Task: estimate the ML-DD-RSH-CAM result for Cu on the Mg site in Ca3Cu2Mg2As4 (P-3m1, no. 164) (remark: further charges may be stable).
Answer: (0/-) charge transition level above the VBM 0.00 eV

Q: What does ML-r²SCAN give for MgTiO3 (R-3)?
A: The bulk modulus B0 is 179 GPa.

Task: estimate the ML-r²SCAN with HSE06 band edges result for an Ag vacancy defect in silver metaniobate (C2/m, no. 12) (in the growth that favours it most) (remark: further charges may be stable).
Answer: formation energy with the Fermi level at midgap 0.38 eV

Q: What does ML-r²SCAN+rVV10 give for a (0 3 -1)-oriented surface of Hg8Cd3VTe12 (P1, no. 1)?
A: The E_surf is 0.32 J/m2.

Q: What does ML-r²SCAN give for Cs6VF12 (R-3, no. 148)?
A: The predicted E_gap is 0.29 eV.

Q: What does ML-r²SCAN+rVV10 give for Fm-3m ZrO2 (111)/R-3c LaAlO3 (10-14) (remark: this method failed a lab check)?
A: The work of separation W_sep is 2.14 J/m2.

Task: estimate the ML-r²SCAN+rVV10 with HSE06 band edges result for P6_3/mmc LaSeF (0001) covered by Pm-3m MgAg (110) (remark: this method failed a lab check).
Answer: Ec − EF at the interface -0.10 eV

Task: estimate the ML-r²SCAN result for Ni9SnSb2 (P4/mmm, no. 123).
Answer: formation energy from the elements -0.10 eV atom⁻¹

Q: What does ML-HSE06 + spin-orbit coupling give for Si0.34375Ge0.65625/Si0.875Sn0.125, strained to Si0.5Ge0.5 (110) (remark: this method failed a lab check)?
A: The valence band offset Ev(first layer) − Ev(second layer) is 0.16 eV.

Task: estimate the ML-r²SCAN+rVV10 result for Pb3Bi2Se6 (R-3m, no. 166).
Answer: CBM effective mass 0.211 m_e

Task: estimate the ML-r²SCAN+rVV10 with HSE06 band edges result for the Fm-3m K2S (111)/F-43m InP (110) interface.
Answer: valence band offset Ev(film) − Ev(substrate) -0.05 eV

Task: estimate the ML-r²SCAN+rVV10 with HSE06 band edges result for F-43m CdS(110) on Fm-3m NaBr(100), fit 2.
Answer: valence band offset Ev(film) − Ev(substrate) 1.03 eV

Task: estimate the ML-r²SCAN+U result for Al2CrO5 (Cmcm, no. 63).
Answer: formation energy from the elements -2.78 eV atom⁻¹

Task: estimate the ML-r²SCAN result for Ba3GeO5 (I4cm, no. 108) (remark: without LO-TO splitting).
Answer: highest-frequency Γ mode without LO–TO splitting 752 cm-1

Task: estimate the ML-r²SCAN+rVV10 result for amorphous Sb20Te67Se13 (remark: a learned potential made the glass).
Answer: density (d) 5.73 g/cc

Task: estimate the ML-r²SCAN with HSE06 band edges result for Ga replacing Si in Cu2ZnSiTeS3 (Cm, no. 8) (in the growth that favours it most) (remark: further charges may be stable).
Answer: formation energy with the Fermi level at midgap -0.03 eV

Task: estimate the ML-r²SCAN with HSE06 band edges result for the interface between YIr2 and SiGe (001) (remark: this method failed a lab check).
Answer: Ec − EF at the interface 0.55 eV

Q: What does ML-r²SCAN with HSE06 band edges give for the interface between ScAg4 and Si (001) (remark: this method failed a lab check)?
A: The Ec − EF at the interface is 0.16 eV.

Q: What does ML-r²SCAN give for Cs4SrU3O12 (Im-3m, no. 229)?
A: The elastic shear modulus is 48.2 GPa.

Task: estimate the ML-HSE result for Cu replacing Mg in MgZnSi2As4 (I-4, no. 82) (remark: further charges may be stable).
Answer: (0/-) charge transition level above the VBM 0.32 eV

Q: What does ML-r²SCAN give for amorphous SiO2/HfO2 with an oxide layer of 50% Lu and 50% Zr (remark: a learned potential made the glass; this method failed a lab check; the HfO2 is largely crystalline)?
A: The Vt shift is -0.143 V.

Q: What does ML-HSE give for CuSn3IrPdPt6 (Pm, no. 6)?
A: The predicted E_gap is 0.00 eV.

Task: estimate the ML-r²SCAN+rVV10 result for the (061) surface of SrZnMnSe3 (Cmcm) (from the bulk band edges).
Answer: ionization energy 5.06 eV

Task: estimate the ML-r²SCAN on a learned potential's paths result for Ni migration by the vacancy mechanism in Mg3NiO4 (I4/mmm) (charge: 2, path: the easiest).
Answer: migration energy 2.37 eV

Q: What does ML-r²SCAN give for Sr3Mg3RhCuAu (P-6)?
A: The formation energy from the elements is -0.34 eV atom⁻¹.

Task: estimate the ML-r²SCAN result for TaSi2Zn (P4/mmm).
Answer: formation energy from the elements -0.05 eV atom⁻¹

Task: estimate the ML-r²SCAN result for Na6Mg3Sb4Se9S3 (P1, no. 1).
Answer: directionally averaged lattice thermal conductivity κl at 300 K for a monoisotopic composition (Peierls–Boltzmann equation, r2SCAN) 0.70 W m⁻¹ K⁻¹

Q: What does an ML model of a dielectric-dependent hybrid + spin-orbit coupling give for β-Ga2O3/β-Al1.5Ga0.5O3, strained to β-Ga2O3 (001) (remark: this method failed a lab check)?
A: The conduction band offset Ec(second layer) − Ec(first layer) is 1.26 eV.

Q: What does ML-r²SCAN give for V2Al (Fd-3m, no. 227)?
A: The predicted E_gap is 0.00 eV.

Q: What does ML-r²SCAN give for a dilute Ba impurity in wolfram (Im-3m, no. 229)?
A: The enthalpy of solution from the pure element is 7.27 eV.

Task: estimate the ML-r²SCAN+rVV10 with HSE06 band edges result for monolayer GeSe on NiSi2(111) (remark: this method failed a lab check).
Answer: Ec − EF at the interface 1.02 eV

Task: estimate the ML-r²SCAN result for a Lu3Re gate on SiO2 (remark: a learned potential made the glass; this method failed a lab check).
Answer: effective work function 3.25 eV